Values estimated by a neural network for materials that may not exist (not first-principles results).

Calculations on non-crystalline P$_{0.73}$B$_{0.13}$Ti$_{0.1}$Si$_{0.04}$O$_{2.3}$ with ML-r2SCAN+rVV10 (remark: a learned potential made the glass) yield a mass density of 2.6 g/cm³.
With ML-r2SCAN+rVV10, we obtain for non-crystalline Bi$_{0.48}$Al$_{0.26}$Hf$_{0.26}$O$_{1.63}$ (remark: a learned potential made the glass) a mass density of 7.8 g/cm³.
Calculations on non-crystalline Ag$_{0.03}$Sb$_{0.16}$Te$_{0.17}$Se$_{0.64}$ with ML-r2SCAN+rVV10 (remark: a learned potential made the glass) yield a mass density of 5.2 g/cm³.
With ML-r2SCAN+rVV10, we obtain for non-crystalline Sn$_{0.56}$Ga$_{0.34}$W$_{0.1}$O$_{1.93}$ (remark: a learned potential made the glass) a mass density of 6.3 g/cm³.
With ML-r2SCAN meta-GGA, we obtain for amorphous Ni50Te38Ti12 (remark: a learned potential made the glass) a mass density of 6.9 g/cm³.
With ML-r2SCAN+rVV10, we obtain for non-crystalline Zn$_{0.69}$In$_{0.18}$Ba$_{0.13}$O$_{1.09}$ (remark: a learned potential made the glass) a mass density of 5.8 g/cm³.
With ML-r2SCAN+rVV10, we obtain for non-crystalline As$_{0.09}$Te$_{0.47}$Se$_{0.44}$ (remark: a learned potential made the glass) a mass density of 5.1 g/cm³.
Calculations on non-crystalline Ta$_{0.64}$Si$_{0.26}$Zr$_{0.1}$O$_{2.32}$ with ML-r2SCAN+rVV10 (remark: a learned potential made the glass) yield a mass density of 6.0 g/cm³.